Values estimated by a neural network for materials that may not exist

Q: What does ML-r2SCAN+rVV10 give for amorphous Y65Si14La13Hf8 oxide (remark: a learned potential made the glass)?
A: The mass density (ρ) is 5.39 g cm⁻³.

Q: What does ML-HSE06+SOC give for an In0.0625Al0.9375As0.0625P0.9375/Al0.75In0.25P heterostructure, pseudomorphic on In0.0625Al0.9375P(001) (remark: this method failed a lab check)?
A: The electron barrier from In0.0625Al0.9375As0.0625P0.9375 into In0.25Al0.75P is 0.08 eV.

Q: What does ML-DFT-r2SCAN give for a (100)-oriented surface of tetragonal Cr3W2O10 (P4_2nm)?
A: The surface formation energy is 1.44 J m⁻².

Task: estimate the ML-DFT-r2SCAN result for Zr3In on β-Ga2O3(001).
Answer: interfacial energy per unit area (γ_int) -3.85 J m⁻²

Q: What does ML-DFT-r2SCAN give for NiTc on Al2O3 (remark: a learned potential made the glass)?
A: The unrelaxed work of adhesion is 1.72 J m⁻².

Task: estimate the ML-DFT-r2SCAN result for orthorhombic CaMgTiO4 (Pnma).
Answer: isotopically pure average lattice thermal conductivity at room temperature (r2SCAN, BTE) 5.9 W/m-K

Q: What does ML-r2SCAN+U+rVV10 give for tetragonal KLi3Ti8Co4O24 (I4_122)?
A: The shear modulus of elasticity is 64 GPa.

Q: What does ML-DFT-r2SCAN give for a (110)-oriented surface of monoclinic La2Ru (C2/m)?
A: The surface formation energy is 0.68 J m⁻².

Q: What does ML-DFT-r2SCAN give for orthorhombic Al2HfO5 (Pnnm) (temperature: 300)?
A: The isotopically pure average lattice thermal conductivity at room temperature (r2SCAN, BTE) is 6.2 W/m-K.

Task: estimate the ML-DFT-r2SCAN result for a (11-1)-oriented surface of monoclinic SrI2Cl (C2).
Answer: ionisation energy 6.56 eV

Task: estimate the ML-r2SCAN with hybrid band edges result for P0.9B0.1O2.4 deposited on 1L-MoSe2 (remark: a learned potential made the glass; this method failed a lab check).
Answer: electron injection barrier 2.22 eV

Task: estimate the ML-r2SCAN+rVV10 result for a (201)-oriented surface of orthorhombic PbCdO3 (Pnma).
Answer: surface formation energy 1.18 J m⁻²

Task: estimate the ML-r2SCAN+rVV10 with HSE06 band edges result for a SiGe(110)/GaP(110) junction.
Answer: hole barrier from SiGe into GaP 0.81 eV

Task: estimate the ML-r2SCAN with HSE06 band edges result for CoAl on ZnTe(110) (remark: this method failed a lab check).
Answer: electron Schottky barrier 1.02 eV

Q: What does ML-DFT-r2SCAN give for tetragonal AgGaSnS4 (I-4)?
A: The high-frequency dielectric constant ε∞ (r2SCAN) is 5.94.

Q: What does ML-r2SCAN+rVV10 give for a (011)-oriented surface of orthorhombic Cs3Rb6SrBi3Cl20 (Immm)?
A: The ionisation energy is 6.15 eV.

Q: What does ML-r2SCAN+rVV10 give for trigonal Gd2GeBr2 (P-3m1)?
A: The me* is 0.35 mₑ.

Task: estimate the ML-r2SCAN+rVV10 result for the BaWO4(101)/BeSe(100) interface (remark: this method failed a lab check).
Answer: work of interfacial separation 0.98 J m⁻²

Task: estimate the ML-DFT-r2SCAN result for Zr3Ca on HfO2 (remark: a learned potential made the glass).
Answer: unrelaxed work of adhesion 3.04 J m⁻²

Q: What does ML-DFT-r2SCAN give for PdBi2 on AlN(10-10)?
A: The interfacial energy per unit area (γ_int) is 2.29 J m⁻².

Task: estimate the ML-DFT-r2SCAN result for Li3PO4 (I-42m).
Answer: estimated VBM–CBM gap 6.93 eV

Task: estimate the ML-r2SCAN+rVV10 result for monoclinic BaBiBSe4 (C2/m).
Answer: shear modulus of elasticity 11.4 GPa

Q: What does ML-r2SCAN+rVV10 give for cubic Rb2KBiBr6 (Fm-3m)?
A: The me* is 0.71 mₑ.

Task: estimate the ML-DFT-HSE06 result for orthorhombic LiCaEr3Te4S2 (Pnma).
Answer: electronic dielectric constant 6.94

Q: What does ML-r2SCAN and r2SCAN+rVV10 give for rhombohedral CsI2Cl (R3m)?
A: The electronic dielectric constant is 3.71.

Task: estimate the ML-r2SCAN+rVV10 with HSE06 band edges result for the Sc2Si2O7(110) (thortveitite type)–TiAl(101) interface.
Answer: electron Schottky barrier 1.50 eV

Q: What does ML-DFT-r2SCAN give for triclinic Cs3Ba2Ra2Na3Sr2F18 (P-1)?
A: The formation energy is -3.61 eV/atom.

Q: What does ML-DFT-r2SCAN give for orthorhombic Ce2In2Ag2Sb3Pd6 (Cmm2)?
A: The shear modulus of elasticity is 32.0 GPa.

Q: What does ML-DFT-HSE06 give for hexagonal La6Y9Se3SN17 (P-6m2)?
A: The estimated VBM–CBM gap is 1.04 eV.

Task: estimate the ML-r2SCAN+rVV10 result for CoPdTe4 (C2/m).
Answer: bulk modulus B0 59 GPa

Task: estimate the ML model of the study of a defect (r2SCAN, against HSE06's band edges) result for O vacancy in ZrSiO4 (I41/amd) (remark: further charges may be stable).
Answer: E_form (mid-gap Fermi level, growth conditions favoring the defect) 1.29 eV

Task: estimate the ML-DFT-HSE06 result for cubic lutetium titanate (Fd-3m).
Answer: low-frequency dielectric constant 172